UBaRbS4 (I4mm, no. 107); ML-r²SCAN+rVV10 shifted to the HSE06 gap; ideal PCE at 0.5 μm absorber thickness (direct transitions only) 13 %
KSrGdCl6 (C2/c); ML-r²SCAN+rVV10 shifted to the HSE06 gap; ideal PCE at 0.5 μm absorber thickness (direct transitions only) 0 %
BeCu2Sn3Te4S2 (P1); ML-r²SCAN+rVV10 shifted to the HSE06 gap; ideal PCE at 0.5 μm absorber thickness (direct transitions only) 21 %
GaGdH2O4 (P2_1/m, no. 11); ML-r²SCAN shifted to the HSE06 gap; ideal PCE at 0.5 μm absorber thickness (direct transitions only) 0 %
MnLi2P2O7 (P2_1/c, no. 14); ML-r²SCAN+U shifted to the HSE06 gap; ideal PCE at 0.5 μm absorber thickness (direct transitions only) 0 %
CuLaPbTe3 (P2_1/m, no. 11); ML-r²SCAN+rVV10 shifted to the HSE06 gap; ideal PCE at 0.5 μm absorber thickness (direct transitions only) 20 %
Tb4In3Cu3Se3S6O3 (P-1); ML-r²SCAN shifted to the HSE06 gap; ideal PCE at 0.5 μm absorber thickness (direct transitions only) 20 %
RbNaCeCl6 (P-31c); ML-r²SCAN+rVV10 shifted to the HSE06 gap; ideal PCE at 0.5 μm absorber thickness (direct transitions only) 2 %
MgBiF5 (C2/c); ML-r²SCAN shifted to the HSE06 gap + SOC; ideal PCE at 0.5 μm absorber thickness (direct transitions only) 0 %
Rb4P2Se5 (Cm, no. 8); ML-r²SCAN+rVV10 shifted to the HSE06 gap; ideal PCE at 0.5 μm absorber thickness (direct transitions only) 6 %
Hf5Sr3K2O14 (P-1, no. 2); ML-r²SCAN shifted to the HSE06 gap; ideal PCE at 0.5 μm absorber thickness (direct transitions only) 0 %
Ca5Si2P6 (Pbam, no. 55); ML-r²SCAN shifted to the HSE06 gap; ideal PCE at 0.5 μm absorber thickness (direct transitions only) 16 %
Fr2NaSbBr6 (Fm-3m); ML-r²SCAN shifted to the HSE06 gap + SOC; ideal PCE at 0.5 μm absorber thickness (direct transitions only) 3 %
TlNaCs2O3 (C2/m, no. 12); ML-r²SCAN+rVV10 shifted to the HSE06 gap; ideal PCE at 0.5 μm absorber thickness (direct transitions only) 5 %
ordered SmMo0.5W0.5ClO4 (Cc, no. 9); ML-r²SCAN shifted to the HSE06 gap; ideal PCE at 0.5 μm absorber thickness (direct transitions only) 0 %
C10H16BeN2O4S4 (P-1); ML-r²SCAN+rVV10 shifted to the HSE06 gap; ideal PCE at 0.5 μm absorber thickness (direct transitions only) 0 %
GeMg2FeO6 (R3); ML-r²SCAN+U shifted to the HSE06 gap; ideal PCE at 0.5 μm absorber thickness (direct transitions only) 26 %
PaRb2Br2Cl4 (I4/mmm, no. 139); ML-r²SCAN+rVV10 shifted to the HSE06 gap; ideal PCE at 0.5 μm absorber thickness (direct transitions only) 0 %
Ca4PF5 (C2/m, no. 12); ML-r²SCAN+rVV10 shifted to the HSE06 gap; ideal PCE at 0.5 μm absorber thickness (direct transitions only) 9 %
PuRb2I6 (P-31m, no. 162); ML-r²SCAN+rVV10 shifted to the HSE06 gap; ideal PCE at 0.5 μm absorber thickness (direct transitions only) 27 %
lithium thiogermanate (Li4GeS4) (Pnma, no. 62); ML-r²SCAN shifted to the HSE06 gap; ideal PCE at 0.5 μm absorber thickness (direct transitions only) 0 %
PdLi2F4 (I4/mmm, no. 139); ML-r²SCAN shifted to the HSE06 gap; ideal PCE at 0.5 μm absorber thickness (direct transitions only) 0 %
NaRbSO4 (P31c, no. 159); ML-r²SCAN shifted to the HSE06 gap; ideal PCE at 0.5 μm absorber thickness (direct transitions only) 0 %
MnBiO5P (P-1, no. 2); ML-r²SCAN+U shifted to the HSE06 gap; ideal PCE at 0.5 μm absorber thickness (direct transitions only) 0 %
NiNb3F18 (R32); ML-r²SCAN+rVV10 shifted to the HSE06 gap; ideal PCE at 0.5 μm absorber thickness (direct transitions only) 2 %
Sn2Cr4S9 (P-3c1, no. 165); ML-r²SCAN+U shifted to the HSE06 gap; ideal PCE at 0.5 μm absorber thickness (direct transitions only) 16 %
GaGdSe2 (R-3m, no. 166); ML-r²SCAN+rVV10 shifted to the HSE06 gap; ideal PCE at 0.5 μm absorber thickness (direct transitions only) 11 %
ZnMg2BaTe4 (Cmcm, no. 63); ML-r²SCAN+rVV10 shifted to the HSE06 gap; ideal PCE at 0.5 μm absorber thickness (direct transitions only) 12 %
ordered CsBr0.25Cl0.75 (Cmmm, no. 65); ML-r²SCAN+rVV10 shifted to the HSE06 gap; ideal PCE at 0.5 μm absorber thickness (direct transitions only) 0 %
LuLi3K6Sb2Cl18 (Pm, no. 6); ML-r²SCAN+rVV10 shifted to the HSE06 gap; ideal PCE at 0.5 μm absorber thickness (direct transitions only) 0 %
MgLiNaF4 (Imma, no. 74); ML-r²SCAN shifted to the HSE06 gap; ideal PCE at 0.5 μm absorber thickness (direct transitions only) 0 %
InCs4Br4Cl (I4/m, no. 87); ML-r²SCAN+rVV10 shifted to the HSE06 gap; ideal PCE at 0.5 μm absorber thickness (direct transitions only) 0 %